ML estimates (not first-principles results):

ML-r²SCAN+rVV10 gives the (110) surface of Hf3GeBi (Pm-3m, No. 221) an E_surf of 1.09 J/m2. an ML model of a learned potential predicts that non-crystalline Si0.77Y0.13La0.1OxNy (N/(N+O) = 0.15) has a density of 3.21 g/cm^3. ML-r²SCAN gives a pair of Ti_Zr and Zr_Ti antisite defects in ZrTi2N3 (Fddd, No. 70) (charge: 0) a defect formation energy E_form of a closely spaced antisite pair of -0.27 eV. an ML model of the study of a defect (r²SCAN, against HSE06's band edges) gives interstitial Na in Al2AgPS3 (P3m1) (remark: further charges may be stable) an energy of formation of the defect with the Fermi energy at the gap centre, in the growth limit that favours it of 1.55 eV.